Calculated results with some random noise added

We ran approximate r2SCAN on migration of the Au interstitial in hexagonal BN (q=-1) and found that its E_m in the (0 0 1) plane is 0.49 eV.
When the (Va_{Ga} + Mg_{Ga}) complex in wurtzite GaN (space group P63mc) is calculated with approximate HSE06 (remark: Mg_Ga–v_Ga(+2) can rearrange into a lower defect; the host may rearrange around Mg_Ga–v_Ga(+2); Mg_Ga–v_Ga can rearrange into a lower defect), the pair binding energy for Mg_{Ga}^{0} + Va_{Ga}^{+1} + h⁺ → (Mg_{Ga}-Va_{Ga})^{+2} (positive = bound) is 1.49 eV.